Please note that all values here are machine-learned estimates of the indicated method's results, not actual calculations or measurements. Some random noise has been added.

Evaluating the pair stabilization energy (energy saved by combining two neutral defects into a neutral complex) for Cl occupying one O site paired with a vacant O site at nearest-neighbour distance in orthorhombic Si2N2O with ML-estimated HSE06 gives 0.9 eV.
System: Zn substituting for Mo directly beside an added Hf atom on top of the layer in monolayer MoSe2; functional: ML-estimated HSE06; complex binding energy (sum of the two neutral formation energies minus that of the neutral pair): 4.3 eV.
Within ML-estimated HSE06, the binding energy (energy released when two neutral defects form a neutral pair) for Mn occupying one Sc site as a nearest neighbour of an extra Nb atom between lattice sites in Sc2O3 (Ia-3) comes to about 3.9 eV.
The ML-estimated HSE06 data give the pair dissociation energy (energy needed to split the neutral pair into isolated neutral defects) for the Ta-on-Sn substitution in the first coordination shell of the Cr-on-Sn substitution in litharge-type SnO as 0.4 eV.
The ML-estimated HSE06 data give the neutral complex binding energy for the Li-on-Ge substitution and interstitial Ag on neighbouring sites in quartz-type GeO2 as 5.6 eV.
Evaluating the neutral-pair binding energy (positive when the pair is more stable than its separate neutral parts) for the V_O defect next to C on the Sc sublattice in bixbyite Sc2O3 with ML-estimated HSE06 gives about 1.0 eV.
The value we adopt for the ML-estimated HSE06 neutral binding energy (referenced to the two isolated neutral defects, positive if pairing is favoured) of the nearest-neighbour pair of the Ga-on-Ca substitution and a single F interstitial in CaF2 (Fm-3m) is 6.98 eV.
For reference, the ML-estimated HSE06 pair binding strength (energy by which the neutral pair lies below its separate neutral constituents) for an extra B atom between lattice sites and Bi on the O sublattice in adjacent positions in the HfO2 (Pca21) lattice is 3.0 eV.
The ML-estimated HSE06 value of the pair binding energy for N on the O sublattice adjacent to one Y atom in place of a host Si atom in zircon, ZrSiO4 (remark: all defects neutral) is about 1.23 eV.
The ML-estimated HSE06 pair dissociation energy (energy needed to split the neutral pair into isolated neutral defects) for the V_In defect directly beside one Be atom in place of a host In atom in In2O3 is 1.22 eV.
When an added H atom on top of the layer trapped at the Se monovacancy in monolayer WSe2 is treated with ML-estimated HSE06, the defect binding energy (pair and separate parts all uncharged, positive means bound) is 2.5 eV.
Note that the ML-estimated HSE06 binding energy (cost of moving the two defects far apart, all species neutral) for one vanadium atom in an interstitial position adjacent to a single Br atom replacing O in anatase TiO2 is -0.1 eV.
